Surrogate-model predictions

Formula & Theory & Remark & Work of separation [J/m2] \\
\hline
HfMo$_2$(110)/MgSc$_2$S$_4$(110) & ML-estimated r2SCAN+rVV10 & this method failed a lab check: work of separation & 2.3 \\
Mo$_3$Ga(110)/Zr(0001) & ML-estimated r2SCAN+rVV10 & - & 4.4 \\
Pt$_2$Ge(11$\bar{2}$1)/NiPS$_3$(001) & ML-estimated r2SCAN+rVV10 & this method failed a lab check: work of separation & 0.7 \\
Sb(0001) on MgF2(110) (rutile structure) & ML-estimated r2SCAN+rVV10 & this method failed a lab check: a work of adhesion's change between two substrates & 0.3 \\
TaN(10$\bar{1}$0) (P$\bar{6}$2m)/Mo$_3$Te$_4$(01$\bar{1}$2) & ML-estimated r2SCAN+rVV10 & - & 1.5 \\
Be(10$\bar{1}$0)/Li$_2$CN$_2$(101) & ML-estimated r2SCAN+rVV10 & this method failed a lab check: work of separation & 0.7 \\
Pm-3m SrHg(111) on P-62m Pd2Ge(11-21) & ML-estimated r2SCAN+rVV10 & - & 1.9 \\
BiTaO$_4$(110)/SrZnO$_2$(101) & ML-estimated r2SCAN+rVV10 & - & 1.2 \\
SrAg$_5$(0001)/DyH$_2$(111) & ML-estimated r2SCAN+rVV10 & - & 1.5 \\
I4/mmm In(110) on R-3c Ni3C(01-12) & ML-estimated r2SCAN+rVV10 & - & 3.1 \\
bcc W(110)/Os(0001) & ML-estimated r2SCAN+rVV10 & - & 6.3 \\
CoSn$_2$(110)/ScSe(100) & ML-estimated r2SCAN+rVV10 & - & 1.2 \\
P-3m1 Sc2C(10-10) on Pm-3m SrTiO3(110) & ML-estimated r2SCAN+rVV10 & this method failed a lab check: work of separation & 2.2 \\
I4/mmm Pt2Si(100) on Pnma LaScO3(001) & ML-estimated r2SCAN+rVV10 & this method failed a lab check: work of separation & 1.7 \\